Machine-learning estimates for known or invented materials

Crystal, Space group, Theory, Remark, Result
"glassy Sn–Mg–Zn–Hf–O (23.4 at.% Sn, 7.1 at.% Mg, 4.5 at.% Zn, 2.2 at.% Hf and 62.8 at.% O)", -, ML-r²SCAN+rVV10, a learned potential made the glass, Young's modulus 128 GPa
RbZnSb, P6_3/mmc, ML-r²SCAN+rVV10, -, bulk modulus 29.5 GPa